Machine-learning estimates, not calculations

ML-estimated r2SCAN+rVV10 predicts that a monoclinic Ni5Ge3(110)/cubic boron phosphide (111)A junction (remark: this method failed a lab check: work of separation) has an interfacial work of separation of 3.43 J m-2. ML-estimated r2SCAN+rVV10 gives a hexagonal technetium(10-11)/rhombohedral RbTbSe2(10-11) junction (remark: this method failed a lab check: work of separation) an interfacial work of separation of 1.34 J m-2. ML-estimated r2SCAN+rVV10 gives an orthorhombic Y4C5(010)/hexagonal boron nitride (0001) junction (remark: this method failed a lab check: work of separation) an interfacial work of separation of 0.61 J m-2. ML-estimated r2SCAN+rVV10 gives a tetragonal dimolybdenum boride (001)/tetragonal zinc tin phosphide (100) junction (remark: this method failed a lab check: work of separation) an interfacial work of separation of 3.29 J m-2. ML-estimated r2SCAN+rVV10 predicts that an orthorhombic lanthanum gallate (100)/orthorhombic germanium selenide (001) junction has an interfacial work of separation of 0.41 J m-2. ML-estimated r2SCAN+rVV10 gives a cubic Mo3Al2C(110)/cubic Nb3Al2C(110) junction an interfacial work of separation of 5.08 J m-2. ML-estimated r2SCAN+rVV10 gives a tetragonal copper indium telluride (001)/trigonal cadmium metaarsenate (10-11) junction an interfacial work of separation of 0.51 J m-2. ML-estimated r2SCAN+rVV10 predicts that P63/mmc Lu(0001) on Pm-3m TiTc(110) has an interfacial work of separation of 3.72 J m-2. ML-estimated r2SCAN+rVV10 predicts that platinum(111) on an osmium diboride (210) substrate (remark: this method has passed no lab check, and failed one on pairs that react) has an interfacial work of separation of 3.92 J m-2. ML-estimated r2SCAN+rVV10 gives a hexagonal tantalum disilicide (10-11)/orthorhombic phosphorus(010) junction (remark: this method failed a lab check: work of separation) an interfacial work of separation of 1.52 J m-2. ML-estimated r2SCAN+rVV10 predicts that a cubic aluminum(111)/orthorhombic Ca3Ti2O7(110) junction (remark: this method failed a lab check: work of separation) has an interfacial work of separation of 0.97 J m-2. ML-estimated r2SCAN+rVV10 predicts that a cubic mercury polonide (110)/tetragonal lanthanum copper oxyselenide (100) junction (remark: this method failed a lab check: work of separation) has an interfacial work of separation of 0.86 J m-2.